Machine-learning estimates, not calculations

| formula | symmetry | case | method | remark | result |
|---|---|---|---|---|---|
| alpha-aluminum(III) oxide | R3̄c, rhombohedral | La–S defect pair (La_Al–S_O) | ML-predicted HSE | - | binding energy (positive if they attract) (La_Al(0) + S_O(0) → La_Al–S_O(0)) 0.35 eV |
| gallium mononitride | - | Hf–Ta defect pair (Hf_Ga–Ta_Ga) | ML-estimated HSE | - | binding energy (positive if they attract) (Fermi level at mid-gap) -0.8 eV |
| orthorhombic disilicon dinitride oxide | - | Feᵢ diffusion, 1+ charge state | surrogate HSE | - | migration barrier 0.44 eV |
| rutile tin(IV) oxide | - | Cu–O defect pair (Cuᵢ–Oᵢ) | ML-estimated HSE | - | binding energy (positive if they attract) (Cu_i(+1) + O_i(-2) → Cu_i–O_i(-1)) 1.51 eV |
| 4H-carborundum | - | Sb–H defect pair (Sb_Si–Hᵢ) | ML-predicted HSE | - | binding energy (positive if they attract) (Sb_Si(+1) + H_i(-1) → Sb_Si–H_i(0)) 0.66 eV |
| bixbyite diindium trioxide | - | Cᵢ diffusion, 2+ charge state | surrogate r²SCAN | - | migration barrier 1.68 eV |
| elemental silicon | - | F in an interstitial position next to vanadium in an interstitial position | estimated HSE | - | binding energy (positive if they attract) (between neutral defects) 1.82 eV |
| monoclinic HfO2 | P21/c | C on Hf's site next to Lu on Hf's site | ML-estimated HSE | - | binding energy (positive if they attract) (C_Hf(-2) + Lu_Hf(-1) → C_Hf–Lu_Hf(-3)) -0.04 eV |
| cubic diamond (carbon) | - | Ge–Mo defect pair (Ge_C–Mo_C) | estimated HSE | shallow levels aren't counted | transition level above valence band (0/-1) 4.62 eV |
| gallium monoarsenide | - | Nb–Sn defect pair (Nb_Ga–Sn_Ga) | estimated HSE | - | binding energy (positive if they attract) (Nb_Ga(+2) + Sn_Ga(+1) → Nb_Ga–Sn_Ga(+3)) -0.55 eV |
| monoclinic ZrO2 | P21/c | B on Zr's site next to Mo on Zr's site | ML-HSE | - | binding energy (positive if they attract) (B_Zr(+1) + Mo_Zr(+2) → B_Zr–Mo_Zr(+3)) 0.27 eV |
| HfSiO4 | I41/amd | Mg on Hf's site next to N on O's site | ML-HSE | shallow levels aren't counted | transition level above valence band (+1/0) 1.78 eV |
| wurtzite ZnO | P63mc | C on O's site next to a vacancy of Zn | estimated HSE | - | binding energy (positive if they attract) (C_O(+2) + v_Zn(+1) → C_O–v_Zn(+3)) 5.97 eV |
| cadmium(II) telluride | - | Al–Na defect pair (Al_Cd–Naᵢ) | ML-HSE | - | binding energy (positive if they attract) (Fermi level at the conduction band's bottom) -0.33 eV |
| indium gallium zinc oxide | P2/m, monoclinic | B–Mg defect pair (B_In–Mg_Zn), ordered alloy structure | ML-estimated HSE | - | binding energy (positive if they attract) (B_In(+1) + Mg_Zn(0) → B_In–Mg_Zn(+1)) 0.14 eV |
| 2H-tungsten(IV) sulfide | - | W–Zn defect pair (W_S–Zn_W) | ML-predicted HSE | shallow levels aren't counted | transition level above valence band (-2/-3) 0.99 eV |
| wurtzite beryllium monoxide | - | Asᵢ diffusion, 1- charge state | ML-predicted HSE | - | migration barrier 1.32 eV |
| 2H-moly disulfide | - | substitutional Ba on the Mo site next to vanadium in an interstitial position | ML-HSE | - | binding energy (positive if they attract) (Ba_Mo(-2) + vanadium_i(+1) → Ba_Mo–vanadium_i(-1)) 1.21 eV |
| zinc blende ZnS | - | Biᵢ diffusion, 3+ charge state | estimated r²SCAN | - | migration barrier 1.28 eV |
| TiO2 | P42/mnm | Cr migration by the interstitial mechanism, rutile, charge +2 | ML-predicted r²SCAN | - | migration barrier 1.19 eV |
| hafnium zirconate | Pc, monoclinic | Sr–Fe defect pair (Sr_Hf–Feᵢ), ordered alloy structure | estimated HSE | shallow levels aren't counted | transition level above valence band (-3/-4) 5.47 eV |
| magnesium monoxide | - | P–Li defect pair (P_Mg–Liᵢ) | estimated HSE | shallow levels aren't counted | transition level above valence band (-1/-2) 6.29 eV |
| bixbyite yttrium sesquioxide | - | Fe–N defect pair (Fe_Y–N_O) | surrogate HSE | - | binding energy (positive if they attract) (Fe_Y(-1) + N_O(-1) → Fe_Y–N_O(-2)) 0.1 eV |
| rutile germanium(IV) oxide | - | migration of the Se_O–V_O pair, 2+ charge state | surrogate HSE | - | migration barrier 2.77 eV |